Estimates, from a fitted model

For each compound: ML-estimated volume per atom [Å³]; ML-estimated Debye temperature [kelvins]; ML-estimated thermal conductivity [W/(m K)]; ML-estimated bulk modulus K [gigapascals]; ML-estimated formation enthalpy [eV/atom]
LaO4Br 15.50 320 1.81 67 -1.6
MgK5Si5H3O2 (P21/c) 21.4 330 1.60 27 -0.69
CoEu2Ca2Ge2O10 12.74 410 3.24 120 -2.8
Zr3Pt 20.4 240 8.4 130 -0.68
InEuBa 39.3 150 1.07 23 -0.50
Ta2Te3C15O15 18.38 210 2.74 16 -0.76
TiMn2SiAg2C2O12 11.49 400 1.38 90 -1.9
TaTeC2H6F5 12.40 190 1.37 14 -1.3
Nd2GeO5 14.81 390 2.93 100 -3.2
K2SrTi2O6 14.40 430 1.96 90 -3.0
Sc2La3Br2 29.5 190 1.86 42 -1.0
ZnBa3P2O9 14.31 360 1.89 90 -3.1
MoNa2C3SeO3 16.83 260 2.72 30 -1.0
Ta7Fe5.64Pd0.36 14.69 340 7.4 240 -0.16
Ta2H19C20NO 10.34 270 3.05 12 -0.03
Cu0.36Zn1.64P2O7 11.55 460 3.27 79 -2.3
Cd2Li8S3N2O12 11.05 410 1.28 52 -1.8
Zn4NaAs3O12 12.72 400 2.52 80 -1.7
Si2CuMo2 13.73 480 18.4 200 -0.32
Cd3Ta4Li2O14 (P-1) 12.17 370 2.05 130 -2.6
YbSiZn 19.59 280 7.9 77 -0.59
K2SiHgSe4 27.8 160 0.56 22 -0.9
EuH2CSO3F 11.60 340 2.69 52 -1.9
As7Ho2Rh12 15.41 290 5.7 180 -0.72
LaCdIr4 (F-43m) 17.96 220 8.8 190 -0.37
RuIn5Tb 22.4 240 39.5 80 -0.39
BeNaH3 9.83 590 5.4 25 -0.21
In2P3H6C3O9 11.76 310 2.12 26 -1.4
MnH4Sn5N2O5 15.20 230 1.56 27 -0.9
Si2RhW2 13.83 360 13.5 250 -0.42
Tl0.97Cs0.03Cl 29.9 140 0.50 22 -1.1
Ag4KGeAs3 22.4 190 1.95 48 -0.14